# Values estimated by a neural network for materials that may not exist

formula	symmetry	theory	predicted absorption onset energy minus bandgap [eV]
ordered Cs$_2$KSb$_{0.5}$As$_{0.5}$	P$\bar{6}$m2	ML-r2SCAN shifted to the HSE06 gap + SOC	0.316
Cs$_2$O$_7$Sc$_4$	P$\bar{3}$1m	ML-r2SCAN shifted to the HSE06 gap	0.373
Ba$_3$GeS$_5$	Pm	ML-r2SCAN+rVV10 shifted to the HSE06 gap	0.248
Cl$_2$OsTe$_8$	C2/c	ML-r2SCAN+rVV10 shifted to the HSE06 gap	0.310